The following values are all machine-learning estimates of the named functional's results, rather than calculations or measurements. Some random noise has been added.

ML-estimated r2SCAN | LaPd3 on SiGe(001) with the Al interstitial at the interface (remark: an idealized interface) | minimum segregation energy (interface minus semiconductor interior, at the most favourable site) | -3.9 eV
At the ML-estimated r2SCAN level, the interfacial segregation energy (energy at the preferred interface site, taking the semiconductor interior as zero) for the Ca/SiGe(001) interface with Mn at an interstitial site (remark: an idealized interface) is -1.0 eV.
The segregation energy per atom (most stable interface position minus a position inside the semiconductor) for an interface between V (bcc) and SiGe(110) containing Na at an interstitial site (remark: an idealized interface), according to ML-estimated r2SCAN, is -0.6 eV.
What does ML-estimated r2SCAN give for the bulk-to-interface transfer energy (dopant energy at the best interface site minus that in the semiconductor) of a single H interstitial at an interface site in the PdGe/Si(001) stack (remark: an idealized interface)? about -0.9 eV.
According to ML-estimated r2SCAN, the segregation energy (best interface site versus semiconductor bulk, negative values favour pile-up) for a substitutional B atom at the interface of Si(001) with an overlayer of HfSn (relaxed from COD 2310242) (remark: an idealized interface) equals -0.5 eV.
System: an extra Sc atom between lattice sites where V3Ge meets Si(111) (remark: an idealized interface); functional: ML-estimated r2SCAN; interface segregation energy (referenced to the dopant inside the semiconductor, negative if the best interface site attracts it): -2.8 eV.
Q: What is the ML-estimated r2SCAN solute segregation energy (energy with the dopant at its preferred interface site less that with it in the semiconductor) for the amorphous Tm0.7Al0.3O0.91N0.39/SiGe3(001) heterointerface hosting a single S atom replacing Si (remark: an idealized interface; a learned potential made the glass)? A: about -2.86 eV.
Q: What is the ML-estimated r2SCAN interface segregation energy (lowest-energy interface site minus semiconductor bulk site) for the Pd_i defect at the interface of SiGe(001) with an overlayer of amorphous ScTaO4 (remark: an idealized interface; a learned potential made the glass)? A: -1.75 eV.
For the Al interstitial where TiAl (L10) meets Si(001) (remark: an idealized interface), ML-estimated r2SCAN gives the interfacial dopant segregation energy as -1.84 eV.
For reference, the ML-estimated r2SCAN segregation energy (negative when the best interface site is more stable than a site inside the semiconductor) for Te at a site normally held by Si at the interface of Si(001) with an overlayer of Pt3Ga (relaxed from COD 1523390) (remark: an idealized interface) is about -1.65 eV.
